ML-r²SCAN gives Ag3SnP7 (P21/m, No. 11) (absolute temperature 300 K) an isochoric heat capacity of 1.8 MJ/(m³ K).
ML-r2SCAN+rVV10 gives AgPS4 (C2/c, No. 15) (absolute temperature 300 K) an isochoric heat capacity of 1.4 MJ/(m³ K).
ML-r²SCAN gives DyNiBi (F-43m, No. 216) (absolute temperature 300 K) an isochoric heat capacity of 1.8 MJ/(m³ K).
ML-r²SCAN gives CeHf3O8 (P1, No. 1) (absolute temperature 300 K) an isochoric heat capacity of 2.7 MJ/(m³ K).
ML-r²SCAN gives Mn2PdF6 (Cm, No. 8) (absolute temperature 300 K) an isochoric heat capacity of 2.7 MJ/(m³ K).
ML-r²SCAN gives YAgBr6 (P-1, No. 2) (absolute temperature 300 K) an isochoric heat capacity of 1.2 MJ/(m³ K).
ML-r2SCAN+U gives Na2FeF5 (C2/c, No. 15) (absolute temperature 300 K) an isochoric heat capacity of 2.7 MJ/(m³ K).
ML-r²SCAN predicts that Mg5Cd6Hg4O15 (Cc, No. 9) (absolute temperature 300 K) has an isochoric heat capacity of 2.4 MJ/(m³ K).
ML-r²SCAN predicts that BiZnO3 (R3, No. 146) (absolute temperature 300 K) has an isochoric heat capacity of 2.8 MJ/(m³ K).
ML-r2SCAN+U gives Y3FeO6 (Cmc21, No. 36) (absolute temperature 300 K) an isochoric heat capacity of 2.5 MJ/(m³ K).
ML-r²SCAN predicts that TiFe4TcO10 (P21, No. 4) (absolute temperature 300 K) has an isochoric heat capacity of 3.0 MJ/(m³ K).
ML-r²SCAN predicts that Ac4Zr3O12 (P-1, No. 2) (absolute temperature 300 K) has an isochoric heat capacity of 2.2 MJ/(m³ K).
ML-r²SCAN predicts that Cs2Sr(SeO3)2 (R-3m, No. 166) (absolute temperature 300 K) has an isochoric heat capacity of 1.7 MJ/(m³ K).
ML-r2SCAN+U predicts that ZnSiF6 (zinc hexafluorosilicate) (R-3, No. 148) (absolute temperature 300 K) has an isochoric heat capacity of 2.8 MJ/(m³ K).
ML-r2SCAN+U predicts that MnPb2O6 (P42/mnm, No. 136) (absolute temperature 300 K) has an isochoric heat capacity of 2.6 MJ/(m³ K).
ML-r²SCAN gives Sr3Y6Te8Se4 (P2/m, No. 10) (absolute temperature 300 K) an isochoric heat capacity of 1.2 MJ/(m³ K).
ML-r²SCAN gives AgPSe4 (P1, No. 1) (absolute temperature 300 K) an isochoric heat capacity of 1.4 MJ/(m³ K).
ML-r2SCAN+rVV10 predicts that FeMo2Se4 (P-1) (at 300 K) has an isochoric heat capacity of 1.9 MJ/(m³ K).
ML-r2SCAN+rVV10 gives BaCd2Sb2 (Pnma, No. 62) (absolute temperature 300 K) an isochoric heat capacity of 1.3 MJ/(m³ K).
ML-r²SCAN predicts that CaSmCuO3Br (P4/nmm) (at 300 K) has an isochoric heat capacity of 2.2 MJ/(m³ K).
ML-r2SCAN+rVV10 predicts that LaCa3As3 (R-3, No. 148) (absolute temperature 300 K) has an isochoric heat capacity of 1.3 MJ/(m³ K).
ML-r2SCAN+rVV10 predicts that Sr2LiSc2AgO6 (C2, No. 5) (absolute temperature 300 K) has an isochoric heat capacity of 2.6 MJ/(m³ K).
ML-r²SCAN gives Rb2GaAlO4 (Imm2) (at 300 K) an isochoric heat capacity of 2.0 MJ/(m³ K).
ML-r²SCAN predicts that LaBi2InO6 (P21/c, No. 14) (absolute temperature 300 K) has an isochoric heat capacity of 2.3 MJ/(m³ K).
ML-r2SCAN+rVV10 predicts that MgCdGe2P4 (I-4, No. 82) (absolute temperature 300 K) has an isochoric heat capacity of 1.6 MJ/(m³ K).
ML-r2SCAN+rVV10 gives Cs2Li2GeO4 (P-1, No. 2) (absolute temperature 300 K) an isochoric heat capacity of 2.0 MJ/(m³ K).
ML-r2SCAN+U gives Fr2TlVF6 (R-3m, No. 166) (absolute temperature 300 K) an isochoric heat capacity of 1.9 MJ/(m³ K).
ML-r²SCAN predicts that LaGaOTe2 (Pca21) (at 300 K) has an isochoric heat capacity of 1.5 MJ/(m³ K).
ML-r²SCAN predicts that Cs2Sr2Bi2O3 (Cm, No. 8) (absolute temperature 300 K) has an isochoric heat capacity of 1.3 MJ/(m³ K).
ML-r²SCAN gives MgCd2Se3 (Cc) (at 300 K) an isochoric heat capacity of 1.4 MJ/(m³ K).
ML-r²SCAN predicts that BaCaTi2O6 (Pmc21) (at 300 K) has an isochoric heat capacity of 2.7 MJ/(m³ K).
ML-r²SCAN predicts that Mg4TaN4 (P-1, No. 2) (absolute temperature 300 K) has an isochoric heat capacity of 2.5 MJ/(m³ K).